Approximate values: calculated results with some random noise added.

Within approximate HSE, the complex binding energy (Fermi level at the host's own trapped hole's level, > 0 is attractive) for the Si_In-V_O complex in bixbyite indium oxide (Ia-3, #206) comes to 0.6 eV.
Based on approximate r²SCAN+rVV10 with HSE06 band edges, the valence band step from ZrS2 to Mo0.5W0.5Se2 for monolayer ZrS2 stacked on monolayer MoxW1−xSe2 (x = 0.5) (remark: this method failed a lab check: barrier for holes) is estimated at about 1.6 eV.
[approximate HSE06+SOC] The valence band step from In0.5Ga0.5As to In0.1875Al0.8125As0.625Sb0.375 for the junction between In0.1875Al0.8125As0.625Sb0.375 and InxGa1−xAs (x = 0.5) on InP(001) is -0.14 eV.
For the F_O-H_i complex in sinoite (disilicon dinitride oxide), approximate r²SCAN gives the complex binding energy (F_O[1+] + H_i[1+] ⇌ (F_O-H_i)[2+], > 0 is attractive) as -1.12 eV.
With the approximate HSE functional, the (1−/0) charge transition level above the VBM for the Be_Ga-Mg_Ga complex in monoclinic gallium oxide works out to about 1.38 eV.
Approximate r²SCAN+rVV10 with HSE06 band edges puts the conduction band step from Gd3BiO3 to CaS for monoclinic Gd3BiO3(100) with a cubic CaS(100) overlayer (remark: 4f levels left out) at about -1.32 eV.
Going by approximate HSE, the 3D migration barrier for Ar migration by the interstitial mechanism in ZnSe (F-43m, zinc-blende, charge 0) should be 0.3 eV.
Evaluating the conduction band step from Mo0.25W0.75Se2 to MoTeSe for monolayer MoTeSe stacked on monolayer MoxW1−xSe2 (x = 0.25) with approximate r²SCAN+rVV10 with HSE06 band edges gives about -0.74 eV.
The entry for the Na_Sr-V_Sr complex in antiferrodistortive strontium titanate (remark: sensitive to the host's soft mode; the perfect host can distort, which the reference lacks; the host may rearrange around Na_Sr–v_Sr(0)) records the approximate HSE (3−/0) charge transition level below the CBM as 2.6 eV.
The value we adopt for the approximate HSE energy of an interstitial in bulk Si0.75Ge0.25 relative to the main interface site of interstitial Li at the Si/Si0.75Ge0.25(001) interface (1.66 x 10^14 cm^-2) (remark: the alloy is an ordered stand-in) is about 0.0 eV.
Note on Ti migration by the vacancy mechanism in Pt (Fm-3m, fcc, on Pt's site, paired with a vacancy of Pt) (remark: The lowest form has the vacancy as far from the guest as the definition allows, so they may repel, and be kept together only by the definition): E_b (solute–vacancy, positive = attractive) with approximate r²SCAN is about 0.12 eV.
Applied to the Y–vacancy pair moving on the Ti sublattice in titanium dioxide (TiO2) (P42/mnm, #136, rutile, net charge -5) (remark: The guest and the vacancy have formal charges of one sign, so they may repel, and be kept together only by the definition), approximate HSE gives the migration energy (E_m) parallel to [0 0 1] as about 1.57 eV.
This section concerns Sn on Hf's site next to Y on Hf's site in monoclinic HfO2 (P21/c), whose complex binding energy (Sn_Hf[0] + Y_Hf[1−] ⇌ (Sn_Hf-Y_Hf)[1−], > 0 is attractive) in approximate r²SCAN is 0.03 eV.
